Estimated by a model fitted to DFT

Within ML-hybrid DFT (HSE06), the As_{Hf}–Ba_{Hf} center in monoclinic HfO2 in P21/c, monoclinic is found to have a binding energy Eb for As_{Hf}[−] + Ba_{Hf}[2−] → (As_{Hf}–Ba_{Hf})[3−] (positive = bound) of 0.27 eV.

The I_{O}–La_{Al} center in alpha-Al2O3 was studied in ML-hybrid DFT (HSE06) (remark: shallow levels aren't counted), where its charge-state transition level (4+/3+) referenced to the VBM equals 0.19 eV.

Within estimated hybrid DFT (HSE06), Mg on Zr's site next to Nb on Zr's site in monoclinic ZrO2 in P21/c (remark: shallow levels aren't counted) is found to have a charge-state transition level (2+/+) referenced to the VBM of 0.51 eV.